Surrogate-model predictions

When a complex of a Te_O substitution and an extra, interstitial Fe atom in monoclinic HfO2 is calculated with ML-predicted HSE06, the stabilization energy of the pair in Te_O(0) + Fe_i(-1) → Te_O–Fe_i(-1) is 0.78 eV.